Surrogate-model predictions

AlN, iron on the aluminum site neighboring oxygen on the nitrogen site
functional: surrogate DFT-HSE06
Eb (EF at the CBM, positive means attraction): 0.65 eV

Al₂O₃ [No. 12], Nbᵢ diffusion, θ-phase, 2+ charge state
functional: surrogate DFT-r2SCAN
migration barrier: 1.41 eV

α-quartz GeO₂, tin on the germanium site neighboring potassium in an interstitial position
functional: surrogate DFT-HSE06
remark: shallow levels aren't counted
(−/+) transition level above the valence band: 4.24 eV

Si, substitutional silver neighboring substitutional germanium
functional: ML-predicted DFT-HSE06
remark: shallow levels aren't counted
(0/+) donor level above the valence band: 0.19 eV

monoclinic ZrO₂, antimony on the zirconium site neighboring strontium on the zirconium site
functional: surrogate DFT-HSE06
Eb (Sb_Zr• + Sr_Zr′′ -> (Sb_Zr–Sr_Zr)′, positive means attraction): 0.64 eV

zinc blende ZnS [No. 216], nitrogen on the sulfur site neighboring sodium on the zinc site
functional: estimated DFT-HSE06
Eb (neutral pair from neutral constituents, positive means attraction): 1.28 eV

cubic BAs [No. 216], chlorine on the arsenic site neighboring a missing arsenic atom
functional: ML-DFT-HSE06
Eb (EF at the VBM, positive means attraction): -0.29 eV

4H-SiC, zinc on the carbon site neighboring a missing silicon atom
functional: estimated DFT-HSE06
Eb (Zn_C′ + v_Si× -> (Zn_C–v_Si)′, positive means attraction): 3.83 eV

ZnO, gallium on the zinc site neighboring iron in an interstitial position
functional: ML-estimated DFT-HSE06
Eb (EF at the VBM, positive means attraction): -1.41 eV

anatase TiO₂, nitrogen on the oxygen site neighboring fluorine in an interstitial position
functional: ML-predicted DFT-HSE06
remark: shallow levels aren't counted
(4+/5+) transition level above the valence band: 0.92 eV

GaP, zirconium on the gallium site neighboring vanadium in an interstitial position
functional: ML-predicted DFT-HSE06
remark: shallow levels aren't counted
(0/+) donor level below the conduction band: 0.76 eV

wurtzite BeO [No. 186], missing oxygen atom neighboring nickel in an interstitial position
functional: ML-DFT-HSE06
remark: shallow levels aren't counted
(0/+) donor level above the valence band: 5.29 eV

InGaZnO₄ [No. 10], aluminum on the indium site neighboring a zinc antisite on the indium site, chemically ordered alloy
functional: estimated DFT-HSE06
remark: shallow levels aren't counted
(−/0) acceptor level above the valence band: 0.75 eV

wurtzite GaN [P63mc], Sn on Ga's site next to interstitial Mn
functional: surrogate DFT-HSE06
Eb (EF at midgap, positive means attraction): -0.56 eV

BN [No. 194], Crᵢ diffusion, hexagonal, 3+ charge state
functional: ML-DFT-r2SCAN
migration barrier: 0.91 eV

ZnSe, magnesium on the zinc site neighboring a missing zinc atom
functional: ML-DFT-HSE06
remark: shallow levels aren't counted
(−/0) acceptor level above the valence band: 0.65 eV